Machine-learning estimates, not calculations

Calculations on the nearest-neighbour pair of the Cl_O substitutional defect and As at a site normally held by Ga in β-Ga2O3 with surrogate HSE06 yield a binding energy (positive if they attract) (Fermi level at mid-gap) of -1.03 eV.